Surrogate-model predictions

estimated HSE predicts that a Na-for-Hf substitution neighboring a Zr-for-Hf substitution in monoclinic hafnium dioxide (remark: shallow levels aren't counted) has a (−/3−) thermodynamic transition level above the valence band edge of 1.63 eV.